# Properties predicted by machine learning

When CuMg15 (P-6m2) is calculated with ML-r²SCAN, the LSPR quality factor −ε′/ε″ (λ = 633 nm) is 2.98. We ran ML-r²SCAN on orthorhombic CaLaPdSi (Amm2, no. 38) and found that its LSPR quality factor −ε′/ε″ (λ = 633 nm) is 0.06. We ran ML-r²SCAN on SrCa3Sn2 (P6/mmm) and found that its LSPR quality factor −ε′/ε″ (λ = 633 nm) is 0.02. We ran ML-r²SCAN on cubic ScV3 (I-43m, no. 217) and found that its LSPR quality factor −ε′/ε″ (λ = 633 nm) is 0.05.